Machine-learning estimates for materials that may not exist (not simulated directly).

[ML-r2SCAN+rVV10] TcReTl2S4 in P1, triclinic, 300 K: lattice thermal conductivity κl in the absence of isotopic disorder = 0.68 W/(m·K)
[ML-r2SCAN+U+rVV10] NiRbI3 in P63/mmc, hexagonal, 300 K: lattice thermal conductivity κl in the absence of isotopic disorder = 0.56 W/(m·K)
[ML-DFT-r2SCAN] ZnLi2Se2 in P3m1, trigonal, temperature: 300: directionally averaged lattice thermal conductivity κl at room temperature for a monoisotopic composition (Peierls–Boltzmann equation, r2SCAN) = 4.3 W/(m·K)
[ML-DFT-r2SCAN] Li2Cu7NbV2Te12 in Cmm2, at 300 K: lattice thermal conductivity κl in the absence of isotopic disorder = 2.85 W/(m·K)
[ML-DFT-r2SCAN] Al2Ba2Te5 in Pc, monoclinic, 300 K: lattice thermal conductivity κl in the absence of isotopic disorder = 0.41 W/(m·K)
[ML-r2SCAN+rVV10] InNa6Cs9Sb6 in P63/m, hexagonal: directionally averaged lattice thermal conductivity κl at room temperature for a monoisotopic composition (Peierls–Boltzmann equation, r2SCAN) = 0.42 W/(m·K)
[ML-r2SCAN+U] PtCoGa4VO10 in P-1, triclinic, 300 K: lattice thermal conductivity κl in the absence of isotopic disorder = 10.3 W/(m·K)
[ML-r2SCAN+rVV10] MnSbTe2Br in Pnma, at 300 K: lattice thermal conductivity κl in the absence of isotopic disorder = 0.96 W/(m·K)
[ML-r2SCAN+rVV10] Ta2Al2MgO9 in Cc, monoclinic, 300 K: lattice thermal conductivity κl in the absence of isotopic disorder = 6.6 W/(m·K)
[ML-DFT-r2SCAN] CdBeGe2P4 in I-42m, tetragonal, temperature: 300: directionally averaged lattice thermal conductivity κl at room temperature for a monoisotopic composition (Peierls–Boltzmann equation, r2SCAN) = 27.2 W/(m·K)
[ML-r2SCAN+U] BiAlB2O6 in P-31c, trigonal, 300 K: lattice thermal conductivity κl in the absence of isotopic disorder = 6.4 W/(m·K)
[ML-r2SCAN+rVV10] MgZnSiSnAs2P2 in P21, monoclinic, 300 K: lattice thermal conductivity κl in the absence of isotopic disorder = 13.6 W/(m·K)
[ML-DFT-r2SCAN] Ca3C3S9Br2O5 in P-1, at 300 K: lattice thermal conductivity κl in the absence of isotopic disorder = 0.64 W/(m·K)
[ML-r2SCAN+rVV10] Sr2RaSb2 in P-3m1, trigonal, 300 K: lattice thermal conductivity κl in the absence of isotopic disorder = 1.84 W/(m·K)
[ML-r2SCAN+rVV10] Ba5ZrZn6PtS14 in C2/m: directionally averaged lattice thermal conductivity κl at room temperature for a monoisotopic composition (Peierls–Boltzmann equation, r2SCAN) = 1.05 W/(m·K)
[ML-DFT-r2SCAN] Ba7TiAl6O18 in R-3, rhombohedral, 300 K: lattice thermal conductivity κl in the absence of isotopic disorder = 1.58 W/(m·K)
[ML-DFT-r2SCAN] Hf6Zr9Mo5N30 in Cc: directionally averaged lattice thermal conductivity κl at room temperature for a monoisotopic composition (Peierls–Boltzmann equation, r2SCAN) = 4.7 W/(m·K)
[ML-DFT-r2SCAN] Sc2Cu2SeTe3 in C2, monoclinic, 300 K: lattice thermal conductivity κl in the absence of isotopic disorder = 2.62 W/(m·K)
[ML-r2SCAN+rVV10] Ga2Sr3N4 in C2/c, monoclinic: directionally averaged lattice thermal conductivity κl at room temperature for a monoisotopic composition (Peierls–Boltzmann equation, r2SCAN) = 4.1 W/(m·K)
[ML-DFT-r2SCAN] PbGe15O32 in C2, monoclinic: directionally averaged lattice thermal conductivity κl at room temperature for a monoisotopic composition (Peierls–Boltzmann equation, r2SCAN) = 13.7 W/(m·K)
[ML-r2SCAN+U] Ca2NiV2O9 in P21/m, at 300 K: lattice thermal conductivity κl in the absence of isotopic disorder = 2.64 W/(m·K)
[ML-r2SCAN+rVV10] Hg4Nd4Rb4Se3S9 in P63/m, hexagonal, 300 K: lattice thermal conductivity κl in the absence of isotopic disorder = 0.67 W/(m·K)
[ML-r2SCAN+U] W2NbFeLi4O12 in P1, triclinic, 300 K: lattice thermal conductivity κl in the absence of isotopic disorder = 4.3 W/(m·K)
[ML-r2SCAN+rVV10] CaAs2Se4 in Pc, monoclinic: directionally averaged lattice thermal conductivity κl at room temperature for a monoisotopic composition (Peierls–Boltzmann equation, r2SCAN) = 0.81 W/(m·K)
[ML-r2SCAN+rVV10] CsAsSe6 in Pmn21, orthorhombic: directionally averaged lattice thermal conductivity κl at room temperature for a monoisotopic composition (Peierls–Boltzmann equation, r2SCAN) = 0.318 W/(m·K)
[ML-DFT-r2SCAN] WTaNaN4 in Pnma, orthorhombic, 300 K: lattice thermal conductivity κl in the absence of isotopic disorder = 4.6 W/(m·K)
[ML-DFT-r2SCAN] Be3PN3 in Cmcm, orthorhombic, 300 K: lattice thermal conductivity κl in the absence of isotopic disorder = 65 W/(m·K)
[ML-r2SCAN+rVV10] Pt3V2Ti4Cs2Se12 in Fddd, orthorhombic, 300 K: lattice thermal conductivity κl in the absence of isotopic disorder = 1.05 W/(m·K)
[ML-DFT-r2SCAN] NbTaRaTe4 in Pbcm, orthorhombic: directionally averaged lattice thermal conductivity κl at room temperature for a monoisotopic composition (Peierls–Boltzmann equation, r2SCAN) = 1.72 W/(m·K)
[ML-DFT-r2SCAN] Ba3Sr3Zr5ZnO17 in P-1, at 300 K: lattice thermal conductivity κl in the absence of isotopic disorder = 1.99 W/(m·K)
[ML-r2SCAN+U] TiGa3O6 in Cm, monoclinic, 300 K: lattice thermal conductivity κl in the absence of isotopic disorder = 6.1 W/(m·K)
[ML-DFT-r2SCAN] BiYO3 in R-3, rhombohedral, 300 K: lattice thermal conductivity κl in the absence of isotopic disorder = 3.7 W/(m·K)